These calculated values have been blurred a little, so none is exact.

With the approximate r²SCAN+rVV10 with HSE06 band edges functional, the E_v(BN) - E_v(YOBr) for monolayer YOBr stacked on monolayer BN (remark: this method failed a lab check: barrier for holes) works out to 1.22 eV.
[approximate r²SCAN+rVV10 with HSE06 band edges] The E_v(Mo₀.₇₅W₀.₂₅Se₂) - E_v(HfS₂) for monolayer HfS₂ stacked on monolayer MoₓW₁₋ₓSe₂ (x = 0.75) (remark: this method failed a lab check: barrier for holes) is 1.44 eV.
With exchange and correlation described by approximate r²SCAN+rVV10 with HSE06 band edges, the E_v(WS₂) - E_v(WTe₂) for WTe2 on WS2 (remark: this method failed a lab check: barrier for holes) is -1.09 eV.
Turning to monolayer In2Se3-tet stacked on monolayer Bi₂Te₃ (remark: this method failed a lab check: barrier for holes), the approximate r²SCAN+rVV10 with HSE06 band edges E_v(Bi₂Te₃) - E_v(In₂Se₃-tet) amounts to about -0.5 eV.
The approximate r²SCAN+rVV10 with HSE06 band edges number for the E_v(WSe₂) - E_v(PtSTe) of monolayer PtSTe stacked on monolayer WSe₂ (remark: this method failed a lab check: barrier for holes) is -0.8 eV.
Approximate r²SCAN+rVV10 with HSE06 band edges E_v(Mo₀.₅W₀.₅Se₂) - E_v(HfSeS) for monolayer HfSeS stacked on monolayer MoₓW₁₋ₓSe₂ (x = 0.5) (remark: this method failed a lab check: barrier for holes): about 0.53 eV.
Checked the approximate r²SCAN+rVV10 with HSE06 band edges E_v(Mo₀.₇₅W₀.₂₅Te₂) - E_v(ZrS₂) for monolayer ZrS₂ stacked on monolayer MoₓW₁₋ₓTe₂ (x = 0.75) (remark: unreliable, as it has next to no gap; this method failed a lab check: barrier for holes) and got about 1.4 eV.
The entry for monolayer SnSb₂Te₄ stacked on monolayer PtSTe (remark: this method failed a lab check: barrier for holes) records the approximate r²SCAN+rVV10 with HSE06 band edges E_v(PtSTe) - E_v(SnSb₂Te₄) as about -0.29 eV.
Going by approximate r²SCAN+rVV10 with HSE06 band edges, the E_v(CdI₂) - E_v(PdS₂) for monolayer PdS₂ stacked on monolayer CdI₂ (remark: this method failed a lab check: barrier for holes) should be -0.51 eV.
For reference, the approximate r²SCAN+rVV10 with HSE06 band edges E_v(ZrNI) - E_v(WS₂) for WS2 on ZrNI (remark: this method failed a lab check: barrier for holes) is 0.55 eV.
Within the approximate r²SCAN+rVV10 with HSE06 band edges approximation, the E_v(SbI₃) - E_v(WSeS) for WSeS on SbI3 (remark: this method failed a lab check: barrier for holes) takes the value -0.1 eV.
With the approximate r²SCAN+rVV10 with HSE06 band edges functional, the E_v(HfSe₂) - E_v(MoS₂) for monolayer MoS₂ stacked on monolayer HfSe₂ (remark: this method failed a lab check: barrier for holes) works out to about 0.81 eV.
We consider monolayer BiTeBr stacked on monolayer ZrS₂ (remark: this method failed a lab check: barrier for holes), for which the approximate r²SCAN+rVV10 with HSE06 band edges E_v(ZrS₂) - E_v(BiTeBr) is about 0.47 eV.
